# Estimates from a network trained on simulations (not first-principles results)

ML-r2SCAN gives amorphous silicon aluminum oxynitride (Al/(Si+Al) = 0.39, N/(N+O) = 0.13) (remark: a learned potential made the glass) a formation energy per atom of -2.69 eV/atom.
ML-r2SCAN predicts that Rb4B9S9 (P21) has a predicted E$_{gap}$ of 3.11 eV.
ML-r²SCAN+rVV10 gives CaGa$_{6}$Se$_{10}$ (C2, no. 5) a m$_{e}$* of 0.261 mₑ.
ML-HSE06 predicts that La at the Ba position in TiBaN2 (Cmce) (remark: further charges may be stable) has a trap level E$_{t}$ − E$_{v}$ (+1/0) of 2.49 eV.